Rough figures, taken from calculations and perturbed at random

Q: What does approximate HSE06 give for the F_i defect in the first coordination shell of B occupying one C site in 4H-SiC?
A: The complex binding energy with E_F at the conduction band's bottom is -0.39 eV.

Q: What does approximate HSE06 give for a single Cd atom replacing Ga in the first coordination shell of one Zn atom in place of a host Ga atom in wurtzite GaN?
A: The CBM-referenced depth of ε(-1/-2) is 2.04 eV.

Task: estimate the approximate HSE06 result for a nearest-neighbor pair of a missing C atom and substitutional Sn on the C sublattice in diamond (C).
Answer: transition level above valence band (-1/-2) 2.7 eV

Q: What does approximate HSE06 give for H atom at an interstitial site in charge state +1 in rutile SnO2?
A: The diffusion barrier (along [0 0 1]) is 0.4 eV.

Q: What does approximate HSE06 give for the 1NN complex of Ge occupying one Ga site with the C-on-O substitution in beta-Ga2O3 (C2/m)?
A: The charge-conserving binding energy for C_O(0) + Ge_Ga(+1) → C_O–Ge_Ga(+1) is 0.66 eV.

Task: estimate the approximate r2SCAN result for Ca atom at an interstitial site in charge state +2 in La2O3 (hexagonal).
Answer: kinetic barrier to long-range diffusion (within the (0 0 1) plane) 1.75 eV

Task: estimate the approximate HSE06 result for the Sb_Si substitutional defect directly beside one Si atom in an interstitial position in diamond cubic Si (Fd-3m) (remark: the host may rearrange around Sb_Si–Si_i(-1)).
Answer: binding energy (positive if they attract) (Sb_Si(+1) + Si_i(-1) + e⁻ → Sb_Si–Si_i(-1)) 1.02 eV

Q: What does approximate HSE06 give for the Nb_Hf substitutional defect immediately neighbouring a vacancy on the O sublattice in monoclinic HfO2?
A: The association energy for Nb_Hf(+1) + v_O(+2) → Nb_Hf–v_O(+3) is -0.28 eV.

Q: What does approximate HSE06 give for N in place of one B atom beside Be at a B site in hexagonal BN?
A: The transition level above valence band (+1/0) is 1.47 eV.

Task: estimate the approximate HSE06 result for interstitial Ni atoms [0] in GaP (F-43m) (zinc-blende).
Answer: migration enthalpy (in all three dimensions) 0.72 eV

Q: What does approximate HSE06 give for the V_In-V_O pair in bixbyite In2O3 (Ia-3)?
A: The binding energy (positive if they attract) (between neutral defects) is 3.16 eV.

Q: What does approximate HSE06 give for vacancy-assisted S on O sites (with V_O), q = 0 in monoclinic ZrO2 (remark: In HSE06, in the smaller cell, the end of a hop relaxed to below the form that HSE06's barrier counts from, so that barrier may be too low by about 0.1 eV)?
A: The diffusion barrier (along [0 1 0]) is 2.76 eV.

Task: estimate the approximate r2SCAN result for diffusing Ga interstitials [+1] in SiGe, ordered as zinc blende (the real alloy is random).
Answer: diffusion barrier (in all three dimensions) 1.88 eV

Task: estimate the approximate HSE06 result for Mo on W's site next to interstitial H in tungstenite (WS2) (P63/mmc).
Answer: energy released by the reaction Mo_W(0) + H_i(0) → Mo_W–H_i(0) 0.2 eV

Task: estimate the approximate HSE06 result for substitutional W on the In site and substitutional Zn on the Ga site side by side in crystalline InGaZnO4, with Ga and Zn ordered in rows.
Answer: transition level above valence band (+2/+1) 2.16 eV

Q: What does approximate HSE06 give for I substituting for Te and an empty Cd lattice site side by side in zinc-blende CdTe?
A: The binding energy (Fermi level at mid-gap) is 1.3 eV.

Q: What does approximate HSE06 give for the C_O-C_O pair in Hf0.5Zr0.5O2 in hafnia's polar orthorhombic form, with Hf and Zr in alternate (001) planes (remark: the host may rearrange around C_O–C_O(+6); C_O–C_O(+6) may not be converged; a level of C_O–C_O may be missing)?
A: The E(+6/+4) − E_VBM is 1.97 eV.

Q: What does approximate HSE06 give for a vacancy on the O site beside Hf on the Al site in α-Al2O3 (R-3c)?
A: The transition level above valence band (+2/+1) is 3.4 eV.

Q: What does approximate r2SCAN give for substitutional Ge on the Ti sublattice diffusing with a Ti vacancy in charge state -4 in rutile TiO2?
A: The rate-limiting migration barrier (along [0 0 1]) is 2.03 eV.

Q: What does approximate HSE06 give for a P atom occupying a Ge site next to a missing Ge atom in quartz-type GeO2 (remark: the host may rearrange around P_Ge–v_Ge(0); P_Ge–v_Ge can rearrange into a lower defect)?
A: The ε(0/-1) − E_V is 3.52 eV.

Task: estimate the approximate HSE06 result for interstitial oxygen beside oxygen replacing a nitrogen atom in β-Si3N4 (P63/m).
Answer: -1/-3 level relative to the VBM 5.34 eV

Q: What does approximate HSE06 give for As on B's site next to As on B's site in c-BAs?
A: The energy gain upon As_B(+1) + As_B(+1) → As_B–As_B(+2) is -0.47 eV.

Q: What does approximate HSE06 give for a vacancy of O next to interstitial H in tetragonal SrTiO3 (I4/mcm) (remark: sensitive to the host's soft mode; the perfect host can distort, which the reference lacks)?
A: The binding energy (positive if they attract) (v_O(+2) + H_i(+1) → v_O–H_i(+3)) is -0.6 eV.

Q: What does approximate HSE06 give for a nearest-neighbor pair of a vacancy on the N site and C substituting for N in wurtzite AlN?
A: The +1/0 level, VBM-referenced is 1.49 eV.